Surrogate-model predictions

ML-estimated r2SCAN+rVV10 gives Y$_5$Si$_3$ (10$\bar{1}$0) [P6$_3$/mcm] on a CaBr$_2$ (010) [Pnnm] substrate (remark: this method failed a lab check: work of separation) a work of separation (WoS) of 0.8 J/m². ML-estimated r2SCAN+rVV10 gives HfIr$_3$ (100) [Pm$\bar{3}$m] on a TbHg (100) [Pm$\bar{3}$m] substrate a work of separation (WoS) of 4.5 J/m². ML-estimated r2SCAN+rVV10 gives CoB (210) [Pnma] on a Bi$_2$OS$_2$ (001) [P4/nmm] substrate (remark: this method failed a lab check: work of separation) a work of separation (WoS) of 1.2 J/m². ML-estimated r2SCAN+rVV10 gives HfB$_2$ (0001) [P6/mmm] on a Zr$_5$Si$_3$ (0001) [P6$_3$/mcm] substrate a work of separation (WoS) of 4.7 J/m². ML-estimated r2SCAN+rVV10 predicts that TaSb$_2$ (001) [C2/m] on a Ta$_2$N (10$\bar{1}$0) [P$\bar{3}$1m] substrate has a work of separation (WoS) of 3.9 J/m². ML-estimated r2SCAN+rVV10 predicts that P6/mmm SrPd5(11-21) on I-42d MgGeAs2(110) (remark: this method failed a lab check: work of separation) has a work of separation (WoS) of 2.2 J/m². ML-estimated r2SCAN+rVV10 predicts that Pm-3m ZrIr3(100) on I213 Hg3S2Cl2(100) (remark: this method failed a lab check: work of separation) has a work of separation (WoS) of 3 J/m². ML-estimated r2SCAN+rVV10 gives TaC (100) [Fm$\bar{3}$m] on a BAsO$_4$ (100) [I$\bar{4}$] substrate (remark: this method failed a lab check: work of separation) a work of separation (WoS) of 0.7 J/m².